# Properties predicted by machine learning for possibly hypothetical materials

Calculations on CaFeH₅ (space group P2₁/c) with ML-r2SCAN yield a vibrational Helmholtz free energy at 298 K of 147 meV per atom.
With ML-r2SCAN, we obtain for PaSc3Os4 (space group P4/mmm) an elastic modulus c66 of 63 GPa.
Calculations on Ba2Au4VSi3 (space group P-4m2) with ML-r2SCAN yield an absorptive part ε2 of the complex permittivity for 633 nm light of 17.
With ML-r²SCAN+rVV10, we obtain for TiN(001) on In2O3(11−20) (corundum structure) (remark: this method failed a lab check) an adhesion work (no more than twice the surface energy of the metal) of 2.0 J/m².
With ML-r²SCAN+SOC, we obtain for Ta₉VO₂₅ (space group P-1) a r2SCAN band gap with spin-orbit coupling of 2.7 eV.
Calculations on Sb₂₅FeO₄₀ (space group P23) with ML-r²SCAN+U shifted to the HSE06 gap yield an energy at which direct absorption first reaches 1 per micrometre of 3.4 eV.
With ML-r²SCAN+rVV10, we obtain for Ba₂Ca₅Bi₃P₂ (space group I4/mmm) a 650 nm reflectance of 29 %.
Calculations on Mg₅PdIn₆ (space group Immm) with ML-r2SCAN yield a 633 nm reflectance of 77 %.